| Crystal | Theory | Remark | Work of separation [J/m²] |
|---|---|---|---|
| Y(0001) on top of Al₂O₃(112̄0) (corundum type) | ML-r2SCAN+rVV10 | this method failed a lab check | 2.2 |
| Pd(111) on top of tungsten carbide-structured MoC(101̄0) | ML-r2SCAN+rVV10 | this method failed a lab check | 4.4 |
| CuPd(110) on top of scheelite-structured LiYF₄(112) | ML-r2SCAN+rVV10 | this method failed a lab check | 0.5 |
| Al(111) on top of tugarinovite-structured WO₂(100) | ML-r2SCAN+rVV10 | this method failed a lab check | 1.8 |
| Pt3Sn(111) on HfGeO4(112) (scheelite structure) | ML-r2SCAN+rVV10 | this method failed a lab check | 1.6 |
| Zn(0001) on NbN(001) (rock salt structure) | ML-r2SCAN+rVV10 | this method failed a lab check | 1.3 |
| Ta(110) on top of TaN-terminated ε-Fe2N-structured Ta₂N(101̄1) | ML-r2SCAN+rVV10 | this method failed a lab check | 4.1 |
| Ti(0001) on top of rock salt-structured VC(110) | ML-r2SCAN+rVV10 | this method failed a lab check | 6.0 |
| Ni(001) on top of FeSi-structured CoSi(110) | ML-r2SCAN+rVV10 | this method failed a lab check | 4.1 |
| Ca(001) on AlPO4(10−12) (berlinite structure) | ML-r2SCAN+rVV10 | this method failed a lab check | 1.2 |
| Pt(001) on B-ended TaB2(0001) (aluminium diboride structure) | ML-r2SCAN+rVV10 | this method failed a lab check | 4.3 |
| Pt3Sn(111) on Sn-ended CaSnO3(010) (orthorhombic perovskite structure) | ML-r2SCAN+rVV10 | this method failed a lab check | 1.7 |
| Ca(001) on top of wurtzite-structured BeO(112̄0) | ML-r2SCAN+rVV10 | this method failed a lab check | 0.5 |
| Co(0001) on top of valentinite-structured Sb₂O₃(100) | ML-r2SCAN+rVV10 | this method failed a lab check | 0.7 |
| Pb(111) on top of FeSi-structured RhSi(110) | ML-r2SCAN+rVV10 | this method failed a lab check | 1.3 |
| Ir(001) on top of ζ-Fe2N-structured Mo₂C(111) | ML-r2SCAN+rVV10 | this method failed a lab check | 4.8 |
| Al(111) on top of CuAl2-structured Ni₂B(101) | ML-r2SCAN+rVV10 | this method failed a lab check | 3.8 |
| Ag(111) on top of B-terminated aluminium diboride-structured TiB₂(0001) | ML-r2SCAN+rVV10 | this method failed a lab check | 2.8 |
| CuPd(110) on top of spinel-structured ZnAl₂O₄(001) | ML-r2SCAN+rVV10 | this method failed a lab check | 1.1 |
| Cd(0001) on top of scheelite-structured BaWO₄(101) | ML-r2SCAN+rVV10 | this method failed a lab check | 0.4 |
| Sr(111) on top of MnP-structured PdSi(111) | ML-r2SCAN+rVV10 | this method failed a lab check | 2.2 |
| NiAl(110) on top of C-terminated antiperovskite-structured Ti₃AlC(001) | ML-r2SCAN+rVV10 | this method failed a lab check | 3.0 |
| Cu(001) on top of fluorite-structured BaF₂(111) | ML-r2SCAN+rVV10 | this method failed a lab check | 0.5 |
| Zn(0001) on top of W-terminated CuAl2-structured W₂B(001) | ML-r2SCAN+rVV10 | this method failed a lab check | 3.3 |
| Re(0001) on top of monoclinic tungsten trioxide-structured WO₃(001) | ML-r2SCAN+rVV10 | this method failed a lab check | 1.2 |
| TiN(001) on top of scheelite-structured CaWO₄(001) | ML-r2SCAN+rVV10 | this method failed a lab check | 0.7 |
| Ba(110) on top of monoclinic tungsten trioxide-structured WO₃(001) | ML-r2SCAN+rVV10 | this method failed a lab check | 2.8 |
| In(101) on top of molybdite-structured MoO₃(100) | ML-r2SCAN+rVV10 | this method failed a lab check | 0.7 |
| Cu₃Au(111) on top of Mg-terminated cubic perovskite-structured KMgF₃(001) | ML-r2SCAN+rVV10 | this method failed a lab check | 0.5 |
| W(110) on top of Pd-terminated delafossite-structured PdCoO₂(0001) | ML-r2SCAN+rVV10 | this method failed a lab check | 5.9 |
| Nb(110) on top of GeO₂(110) (rutile type) | ML-r2SCAN+rVV10 | this method failed a lab check | 2.7 |
| NiAl(110) on top of ζ-Fe2N-structured V₂C(111) | ML-r2SCAN+rVV10 | this method failed a lab check | 3.1 |